Machine-learning estimates for possibly hypothetical materials.

When amorphous Ni54P34Mo12 is calculated with ML-DFT (r2SCAN) (remark: a learned potential made the glass), the formation energy E_f is -0.38 eV/atom.
When Tb5Pd2Bi [I4/mcm] is calculated with ML-DFT (r2SCAN) (remark: 4f levels left out), the predicted energy gap is 0.00 eV.
We ran ML-r²SCAN+rVV10 on Au(111) deposited on Y₂Si₂O₇(110) (remark: this method failed a lab check) and found that its separation work is 0.71 J/m^2.
When Co3Si on amorphous HfO2 is calculated with ML-DFT (r2SCAN) (remark: a learned potential made the glass; this method failed a lab check), the EWF is 4.26 eV.
We ran ML-DFT (r2SCAN) on Zr₃Ir₂CuAl₃ [P-62m] and found that its predicted energy gap is 0.00 eV.
We ran an ML model of a learned potential on glassy Ge₆S₈Se₂₀Te₆₆ and found that its specific mass is 5.18 g/cm³.
We ran ML-hybrid DFT (HSE06) on RbSnBi [P-4m2] and found that its predicted energy gap is 0.71 eV.
When HgZnSe₂ [I-42d] is calculated with ML-DFT (r2SCAN), the high-frequency dielectric constant is 9.1.
When glassy SiScOxNy (Si:Sc = 91:9, O:N = 62:38) is calculated with an ML model of a learned potential, the specific mass is 2.70 g/cm³.
When Al₂P₄S₁₃ [P-1] is calculated with ML-r²SCAN+rVV10 (remark: without LO-TO splitting), the highest Γ-point phonon frequency is 657 cm⁻¹.
When a film of rhombohedral RbErS₂(0001) on cubic Si(111) is calculated with ML-r²SCAN+rVV10 with HSE06 band edges (remark: 4f levels left out), the valence band offset ΔEv (positive if lower in Si) is 0.08 eV.
We ran ML-hybrid DFT (HSE06) on Gd₄MnOS₆ [P6₃mc] and found that its high-frequency dielectric constant is 6.48.
We ran ML-DFT (r2SCAN) on melt-quenched amorphous B₈Fe₂₂Ni₇₀ (remark: a learned potential made the glass; the modulus is about 15% above a fully relaxed glass's) and found that its elastic modulus is 130 GPa.
When Rb₃ErGaSO₇ [R3c] is calculated with ML-DFT (r2SCAN), the formation energy is -2.21 eV/atom.
We ran ML-DFT (r2SCAN) on glassy SiTaOxNy (Si:Ta = 97:3, O:N = 67:33) (remark: a learned potential made the glass) and found that its energy of formation is -2.18 eV/atom.
When Tb₂Cu₆InAl₉ [P6/mmm] is calculated with ML-DFT-PBEsol, the electrical resistivity at 300 K is 13.9 micro-ohm cm.
When the AlAsP (P fraction 0.125)–AlPSb (Sb fraction 0.3125) heterointerface on a (001) InAs substrate is calculated with ML-HSE06 with spin–orbit coupling (remark: this method failed a lab check), the valence band offset ΔEv (positive if lower in AlP₀.₆₈₇₅Sb₀.₃₁₂₅) is -0.24 eV.
When bilayer HgBi2S4 is calculated with ML-r²SCAN+rVV10 (remark: this method failed a lab check), the work of adhesion (Wad) is 0.501 J/m^2.
When AlRuTe4 [P2/c] is calculated with ML-DFT (r2SCAN), the predicted energy gap is 0.00 eV.
We ran ML-r²SCAN+rVV10 on Ca₂BeP [R-3m] and found that its predicted energy gap is 0.00 eV.
When Y₃MnGaS₇ [P6₃] (calculated at 300 K) is calculated with ML-DFT (r2SCAN), the phonon thermal conductivity of the isotopically pure crystal is 1.79 W m⁻¹ K⁻¹.
We ran ML-r²SCAN+rVV10 on hexagonal WS₂(0001)/ferroelectric orthorhombic ZrO₂(100) (remark: this method failed a lab check) and found that its ideal work of separation (W_sep) is 0.38 J/m^2.
We ran ML-r²SCAN+rVV10 on glassy Te₀.₄₉Zn₀.₃₅Ga₀.₁₆O₁.₅₇ (remark: a learned potential made the glass) and found that its formation energy E_f is -1.41 eV/atom.
We ran ML-DFT (r2SCAN) on a (100)-oriented surface of Ba₂Ga₂SiTe₇ [P2₁] (from the bulk band edges) and found that its valence band maximum below the vacuum level is 4.86 eV.